Values estimated by a neural network (not simulated directly).

Compound	Space group	Case	Method	Remark	Result
Ca2AgAuFe4	Amm2	-	ML-r²SCAN	-	predicted electronic band gap 0.00 eV
tetragonal GeO2(101)/orthorhombic SiSe2(100) interface	-	-	ML-r2SCAN+rVV10	this method failed a lab check	work of separation W_sep 0.25 J/m2
FrLiTiF6	Pbcn	-	ML-r²SCAN	-	enthalpy of formation -3.54 eV per atom
Zn3SnF8	Cm	-	ML-r²SCAN	-	effective hole mass 3.17 mₑ
Zn2SnSiP4	I-42m	(0 0 1) surface plane	ML-r2SCAN+rVV10	-	valence band maximum below the vacuum level 5.01 eV
Cr2ZrS4	C2/m	-	ML-r²SCAN	-	predicted electronic band gap 0.00 eV
a-SiO2/a-HfO2 heterostructure with a ternary oxide interlayer of 75 cation% C and 25 cation% Tc	-	-	ML-r²SCAN	a learned potential made the glass; this method failed a lab check; the HfO2 is largely crystalline	threshold voltage shift ΔVth -0.469 V
PbTiO3/SrHf0.25Sn0.75O3 heterojunction, coherently strained to (001)-oriented KTa0.5Nb0.5O3	-	-	an ML model of a dielectric-dependent hybrid with spin–orbit coupling	this method failed a lab check	barrier height for electrons going from PbTiO3 to SrHf0.25Sn0.75O3 1.40 eV
La18Ni12O41	Cm	O vacancy (v_O) diffusion, ion charge: 2, path: the easiest	ML-r2SCAN on a learned potential's paths	-	E_mig 0.86 eV
CaLa2F8	C2/m	(100) surface	ML-r²SCAN	-	valence band maximum below the vacuum level 8.89 eV
Bi4GeS8	F-43m	-	ML-r²SCAN	without LO-TO splitting	maximum zone-center phonon frequency (no LO-TO splitting) 341 cm-1
Ti3Cu4/BAs(001)	-	-	ML-r²SCAN	-	interfacial energy per unit area (γ_int) 0.20 J/m2